Estimates for ideal, clean interfaces

Formula; Method; Remark; Result
Ir(111) on Ti-ended Ti2SnC(0001) (211 MAX structure); ML-predicted r²SCAN+rVV10; this method has passed no lab check, and failed one on pairs that react; separation work 6.08 J m-2
tetragonal Nb5Se4(100) on an orthorhombic ScAlN2(110) [wurtzite (10-10)] substrate; ML-predicted r²SCAN+rVV10; this method failed a lab check: work of separation; ideal work of separation (W_sep) 0.97 J m-2
tetragonal Mn2Au(110) on a tetragonal Co2B(211) substrate; ML-predicted r²SCAN+rVV10; -; ideal work of separation (W_sep) 3.36 J m-2
P4/mmm NbRu(101) on Fm-3m Cu(110); ML-predicted r²SCAN+rVV10; -; ideal work of separation (W_sep) 3.8 J m-2